ML-r2SCAN+rVV10 gives AuBa6Ir (space group C2/m, monoclinic) a Drude plasma frequency of 2.03 eV.